# Approximate values from a learned model for real and hypothetical materials (not simulated directly)

Task: estimate the ML-r²SCAN+rVV10 result for PS$_{2}$ (space group P6$_{4}$22, no. 181) (remark: without LO-TO splitting).
Answer: highest Γ-point phonon frequency 568 cm⁻¹

Q: What does ML-DFT-r2SCAN give for CaPtSn (space group P$\bar{6}$2m, no. 189) (remark: without LO-TO splitting)?
A: The highest Γ-point phonon frequency is 202 cm⁻¹.

Q: What does ML-PBEsol+U give for YSc$_{7}$Ni$_{4}$O$_{16}$ (space group P2$_{1}$, no. 4) (remark: without LO-TO splitting)?
A: The highest Γ-point phonon frequency is 653 cm⁻¹.

Q: What does ML-HSEsol give for In$_{13}$Ga$_{4}$Sb$_{5}$P$_{12}$ (space group P$\bar{1}$, no. 2) (remark: without LO-TO splitting)?
A: The highest Γ-point phonon frequency is 360 cm⁻¹.

Q: What does ML-r²SCAN+rVV10 give for Pd2Sn2S15 (space group P1) (remark: without LO-TO splitting)?
A: The highest Γ-point phonon frequency is 513 cm⁻¹.

Task: estimate the ML-r²SCAN+rVV10 result for Cs$_{2}$K$_{4}$CaCdCl$_{10}$ (space group P$\bar{1}$, no. 2) (remark: without LO-TO splitting).
Answer: highest Γ-point phonon frequency 253 cm⁻¹

Q: What does ML-r²SCAN+rVV10 give for Al$_{3}$GaSbAs$_{3}$ (space group Pnma, no. 62) (remark: without LO-TO splitting)?
A: The highest Γ-point phonon frequency is 378 cm⁻¹.

Task: estimate the ML-DFT-r2SCAN result for Rh$_{3}$AlSnSe$_{2}$ (space group R$\bar{3}$m, no. 166) (remark: without LO-TO splitting).
Answer: highest Γ-point phonon frequency 347 cm⁻¹

Task: estimate the ML-r²SCAN+U result for HoIn$_{3}$Co$_{4}$O$_{12}$ (space group Im$\bar{3}$m, no. 229) (remark: without LO-TO splitting).
Answer: highest Γ-point phonon frequency 727 cm⁻¹

Q: What does ML-r²SCAN+U give for NiCoIr$_{2}$O$_{6}$ (space group P3m1, no. 156) (remark: without LO-TO splitting)?
A: The highest Γ-point phonon frequency is 667 cm⁻¹.

Task: estimate the ML-r²SCAN+rVV10 result for TaCd$_{2}$In$_{2}$F$_{9}$ (space group P$\bar{1}$, no. 2) (remark: without LO-TO splitting).
Answer: highest Γ-point phonon frequency 575 cm⁻¹

Q: What does ML-r²SCAN+rVV10 give for Au$_{2}$NiTe$_{3}$ (space group Cc, no. 9) (remark: without LO-TO splitting)?
A: The highest Γ-point phonon frequency is 203 cm⁻¹.

Q: What does ML-DFT-r2SCAN give for Ba2RuO6 (space group P-1) (remark: without LO-TO splitting)?
A: The highest Γ-point phonon frequency is 823 cm⁻¹.

Task: estimate the ML-r²SCAN+rVV10 result for Sr$_{2}$Bi$_{2}$O$_{2}$Se$_{3}$ (space group C2/m, no. 12) (remark: without LO-TO splitting).
Answer: highest Γ-point phonon frequency 582 cm⁻¹

Q: What does ML-DFT-r2SCAN give for SrMgF$_{4}$ (space group I4$_{1}$/a, no. 88) (remark: without LO-TO splitting)?
A: The highest Γ-point phonon frequency is 511 cm⁻¹.

Q: What does ML-DFT-r2SCAN give for YInWO$_{6}$ (space group P$\bar{4}$3m, no. 215) (remark: without LO-TO splitting)?
A: The highest Γ-point phonon frequency is 836 cm⁻¹.

Task: estimate the ML-DFT-r2SCAN result for Fr$_{6}$Nb$_{2}$Te$_{2}$At$_{2}$O$_{11}$ (space group Pnc2, no. 30) (remark: without LO-TO splitting).
Answer: highest Γ-point phonon frequency 867 cm⁻¹

Q: What does ML-r²SCAN+rVV10 give for CsBiHf$_{2}$S$_{6}$ (space group Pnma, no. 62) (remark: without LO-TO splitting)?
A: The highest Γ-point phonon frequency is 370 cm⁻¹.

Task: estimate the ML-r²SCAN+U result for CCTO (CaCu$_{3}$Ti$_{4}$O$_{12}$) (remark: without LO-TO splitting).
Answer: highest Γ-point phonon frequency 737 cm⁻¹

Q: What does ML-DFT-r2SCAN give for BaSrV2O7 (space group Pnma) (remark: without LO-TO splitting)?
A: The highest Γ-point phonon frequency is 973 cm⁻¹.

Task: estimate the ML-DFT-r2SCAN result for NaIn3F6 (space group Fm-3m) (remark: without LO-TO splitting).
Answer: highest Γ-point phonon frequency 448 cm⁻¹

Q: What does ML-r²SCAN+rVV10 give for WSeF (space group P$\bar{1}$, no. 2) (remark: without LO-TO splitting)?
A: The highest Γ-point phonon frequency is 453 cm⁻¹.

Q: What does ML-r²SCAN+rVV10 give for CdSe5 (space group C2/m) (remark: without LO-TO splitting)?
A: The highest Γ-point phonon frequency is 249 cm⁻¹.

Q: What does ML-DFT-HSE06 give for BaLa$_{2}$Ti$_{4}$O$_{12}$ (space group Amm2, no. 38) (remark: without LO-TO splitting)?
A: The highest Γ-point phonon frequency is 844 cm⁻¹.